Values estimated by a neural network for real and hypothetical materials

formula & space group & method & remark & result \\
\hline
I4/mmm In(101) on top of I4/mmm Pt$_2$Si(112), coincidence cell 4 & - & ML-r2SCAN+rVV10 & - & minimum atom–atom distance between film and substrate 2.71 Å \\
P6$_3$/mmc Hf(10$\bar{1}$1) on top of Pnma Co$_2$Si(001) & - & ML-r2SCAN+rVV10 & - & contact potential difference (CPD) -0.70 eV \\
La3ZrNbAlZn6 & P4/mmm & ML-r2SCAN & - & elastic stiffness constant C$_{11}$ 104 GPa \\
HfTa$_5$CuAg$_3$ & R$\bar{3}$ & ML-r2SCAN & - & density of states at the Fermi level 0.73 per eV per atom \\
NaYFeMoO$_6$ & Pc & ML-r2SCAN+U & - & electron DOS effective mass 5.0 m_0 \\
amorphous Ni49Ge35Ba16 oxide & - & ML-r2SCAN+rVV10 & a learned potential made the glass & mean cation coordination number 5.06 \\
La$_{16}$Zn$_3$In$_4$Sn$_8$Pt$_6$ & P2$_1$/m & ML-r2SCAN & - & universal anisotropic index 0.32 \\
RhTeI & C2/m & ML-HSE06 & - & bandgap calculated with spin–orbit coupling (SOC) 1.00 eV \\
Zr$_2$CrCo$_6$SiP$_2$ & P3m1 & ML-r2SCAN & - & 700–1350 nm absorption cross section per volume of a sphere in water in the small-particle limit 3.59 μm²/μm³ \\
As$_3$CoAlS$_7$ & P6$_3$ & ML-r2SCAN shifted to the HSE06 gap & - & optical absorption edge at 10 μm⁻¹ (direct transitions only) 2.26 eV \\
YSb (yttrium antimonide) & Fm$\bar{3}$m & ML-r2SCAN+rVV10 & - & opaque-surface solar absorptance α$_{sol}$ 59.8 % \\
a-CuTeSeS (atomic ratio Cu:Te:Se:S = 20:37:22:21) & - & ML-r2SCAN+rVV10 & a learned potential made the glass & mean nearest-neighbour bond distance 2.527 Å \\